This document contains no calculations or measurements, only machine-learned estimates of what each named method would give. Some random noise has been added.

Turning to interstitial Li adjacent to one Si atom in place of a host Sb atom in GaSb (F-43m), the ML-predicted HSE06 binding energy (neutral pair relative to its separate neutral parts, positive if bound) amounts to 0.9 eV.
For the neutral-pair binding energy of the Cr-on-Si substitution paired with La at a site normally held by N at nearest-neighbour distance in orthorhombic Si2N2O, ML-predicted HSE06 yields 3.09 eV.
Modelling the nearest-neighbour pair of substitutional Sb on the Mo site and one Pd atom adsorbed on the sheet in monolayer MoTe2 with ML-predicted HSE06, one finds that the defect-pair binding energy (all species neutral, positive for attraction) is 2.3 eV.
Using ML-predicted HSE06, we find that the pair binding energy (neutral charge states, negative if unbound) for the first-neighbour pair formed by the Na_i defect and one Sb atom in place of a host O atom in hexagonal La2O3 is 3.6 eV.
With ML-predicted HSE06, the association energy (energy released on pairing, with all species neutral) for an added F atom on top of the layer with an extra W atom on the monolayer as its nearest neighbour in monolayer WSe2 is about 2.70 eV.
